Machine-learning estimates for possibly hypothetical materials.

Crystal & Space group & Case & Theory & Remark & Result \\
\hline
4H-SiC covered by Y0.8Sc0.2O1.5 & - & - & ML-r²SCAN with hybrid band edges & a learned potential made the glass; this method failed a lab check & conduction band offset Ec(Y0.8Sc0.2O1.5) − Ec(4H-SiC) 0.0 eV \\
SnPtO & No. 4 & - & ML-r²SCAN & - & estimated energy band gap 0.0 eV \\
Pt2CsSe3 & No. 166 & neutral Se vacancy, Se-rich growth conditions & ML-r²SCAN & - & formation energy 2.7 eV \\
S12H10N4 & No. 14 & - & ML-r²SCAN+rVV10 & - & electron effective mass 3 m_0 \\
Ni4Cu3ZnO12 & No. 204 & - & ML-r²SCAN+U & - & heat of formation -0.9 eV per atom \\
KCuO2 & C2/m & (001) surface & ML-r²SCAN+U+rVV10 & - & VBM depth below vacuum 3.3 eV \\
BiVO4 & I41/amd & - & ML-r²SCAN, quasi-harmonic to first order & - & mean linear thermal expansion coefficient at 300 K from r2SCAN 7 ×10⁻⁶ K⁻¹ \\
CoY3In & No. 221 & - & ML-r²SCAN & - & estimated energy band gap 0.0 eV \\